Predictions of a model fitted to DFT (not first-principles results):

With ML-r²SCAN, we obtain for CuGa7Rb2 (P4mm) a reflectance at a wavelength of 450 nm of 58.8 %.

With ML-r²SCAN, we obtain for AlC4In3Mn2Mo6Y4 (P-1) an atomization energy per atom of 5.30 eV per atom.

With ML-r²SCAN, we obtain for GaIr6Pt6Sr2 (P6/mmm) a magnon energy bandwidth of 211 meV.

Calculations on AgHf2O22W3Zr6 (P312) with ML-r²SCAN yield a Debye velocity of 3.44 km s⁻¹.

With ML-r²SCAN, we obtain for Al5AuIn3Pd (R3) a Young's modulus of 82 GPa.

With ML-r²SCAN, we obtain for Cr18Gd5Si11Ti6 (P21) an energy by which FM order is favored over the best competing order of -110 meV per magnetic atom.

With ML-r²SCAN, we obtain for Ga2LaNi4Zr (P-6m2) a ρλ product along the best axis of 9.9 ×10⁻¹⁶ Ω m².

With ML-r2SCAN shifted to the HSE06 gap, we obtain for CsMg(CO3)F (P-62m) a birefringence Δn at long wavelengths of 0.098.